Approximate values from a learned model for possibly hypothetical materials:

ML-HSE06 + SOC run on MgSe/InP on Al0.0625Ga0.9375Sb(110) (remark: this method failed a lab check) finished: conduction band offset ΔE_c (positive if lower in MgSe) = -0.94 eV
ML-HSE06 + SOC run on Hg0.6875Zn0.3125S0.5Te0.5/In0.625Ga0.375As0.625Sb0.375 grown on InP(001) (remark: this method failed a lab check) finished: conduction band offset ΔE_c (positive if lower in Hg0.6875Zn0.3125S0.5Te0.5) = 0.29 eV
ML-HSE06 + SOC run on Al0.1875Ga0.8125N/In0.125Ga0.875N on InN(0001) (remark: this method failed a lab check) finished: conduction band offset ΔE_c (positive if lower in Al0.1875Ga0.8125N) = -0.31 eV
ML-HSE06 + SOC run on GaSb/GaAsSb (Sb fraction 0.875) grown on GaSb(110) (remark: this method failed a lab check) finished: conduction band offset ΔE_c (positive if lower in GaSb) = -0.23 eV
ML-HSE06 + SOC run on InGaAs (In fraction 0.625)/InAsP (P fraction 0.0625) grown on In0.625Al0.375Sb(001) (remark: this method failed a lab check) finished: conduction band offset ΔE_c (positive if lower in In0.625Ga0.375As) = 0.07 eV
ML-HSE06 + SOC run on InGaAs (In fraction 0.75)/In0.25Al0.3125Ga0.4375As grown on GaSb(001) (remark: this method failed a lab check) finished: conduction band offset ΔE_c (positive if lower in In0.75Ga0.25As) = 0.45 eV
ML-HSE06 + SOC run on Si0.71875Ge0.1875Sn0.09375/Ge on Si0.75Ge0.25(001) (remark: this method failed a lab check) finished: conduction band offset ΔE_c (positive if lower in Si0.71875Ge0.1875Sn0.09375) = 0.34 eV
ML-HSE06 + SOC run on GaAs/Si on GaAs(001) (remark: this method failed a lab check) finished: conduction band offset ΔE_c (positive if lower in GaAs) = -0.62 eV